Machine-learning estimates, not calculations

monoclinic ZrO2, F on O's site next to S on O's site by estimated HSE06 -> stabilization energy of the pair in F_O(+1) + S_O(+2) → F_O–S_O(+3) -0.11 eV
α-quartz SiO2, C on Si's site next to Te on O's site by surrogate HSE06 -> complex binding energy, C_Si(+1) + Te_O(+1) → C_Si–Te_O(+2) 2.72 eV
monoclinic HfO2 (P21/c), Si-on-O substitution and the Al_Hf substitutional defect on neighbouring sites by estimated HSE06 -> binding energy when E_F lies at mid-gap 3.15 eV
4H-SiC (P63mc), Te at a C site beside substitutional Pt on the Si sublattice by estimated HSE06 -> Fermi-level-dependent binding energy at the conduction band's bottom 2.35 eV
α-Al2O3, complex of Zr at an Al site and a N atom at an interstitial site by ML-HSE06 -> neutral complex dissociation energy 3.99 eV